Estimated by a model fitted to DFT

Within ML-estimated r2SCAN, Se_Ir bound to a nearest-neighbour Ir vacancy in Ir in Fm-3m (fcc) is found to have an activation energy for migration of 2.1 eV.
The interstitial Ge atom [+2] in GaP in F-43m (zinc-blende) was studied in ML-estimated r2SCAN, where its kinetic barrier to long-range diffusion equals 1.31 eV.